# Properties predicted by machine learning for known or invented materials (not calculations)

compound  symmetry  theory  remark  result
Sc2Mo3O12  P213  ML-r²SCAN  -  estimated band-gap energy 4.18 eV
ordered BaSnAs0.5P1.5  No. 5  ML-HSE06  -  estimated band-gap energy 1.47 eV
InxAl1−xAs (x = 0.6875)/In0.75Ga0.25As0.375P0.625 heterostructure, pseudomorphic on InAs(001)  -  ML-HSE06 + SOC  this method failed a lab check  E_v(In0.6875Al0.3125As) - E_v(In0.75Ga0.25As0.375P0.625) -0.03 eV
InAlAs2 (110)/ScGa3 interface  -  ML-r²SCAN with HSE06 band edges  this method failed a lab check  Schottky barrier to the conduction band 0.41 eV